These calculated values have been blurred a little, so none is exact

Na(i) [+1] in C (Fd-3m) (diamond-cubic) was studied in approximate r2SCAN, where its migration barrier (in all three dimensions) equals 1.57 eV.

Within approximate HSE06, the +2 state of vacancy-assisted S on O sites (with V_O) in BeO (wurtzite) is found to have a migration barrier (within the (0 0 1) plane) of 2.29 eV.

Within approximate HSE06, mobile interstitial Ru in the +1 charge state in fluorite CaF2 (unpaired electrons: 3) (remark: 1 of the search's elastic bands or relaxations gave no result, which could hide a lower path; r2SCAN's barrier changed by -0.36 eV from the smaller supercell to the larger, so it may not be converged in the cell's size) is found to have a rate-limiting migration barrier (in all three dimensions) of 2.05 eV.

The nearest-neighbour pair of one Mg atom in place of a host Al atom and one H atom in an interstitial position in θ-Al2O3 was studied in approximate HSE06, where its binding energy (positive if they attract) (Mg_Al(-1) + H_i(-1) → Mg_Al–H_i(-2)) equals -0.63 eV.

Substitutional Al on the Ti sublattice paired with a Mg atom occupying a Ti site in rutile TiO2 (P42/mnm) was studied in approximate HSE06 (remark: sensitive to the host's soft mode), where its thermodynamic charge transition level (0/-3) from the valence band equals 0.14 eV.

Within approximate HSE06, an extra Cu atom between lattice sites and Ga substituting for Si side by side in α-quartz SiO2 is found to have a binding energy (Fermi level at the valence band's top) of 0.96 eV.

A nitrogen atom occupying an oxygen site next to tantalum at a zirconium site in monoclinic ZrO2 (P21/c) was studied in approximate HSE06, where its complex binding energy with E_F at the conduction band's bottom equals 0.26 eV.

A complex of yttrium substituting for lanthanum and interstitial oxygen in hexagonal La2O3 (P-3m1) was studied in approximate HSE06, where its +2/0 level relative to the VBM equals 1.2 eV.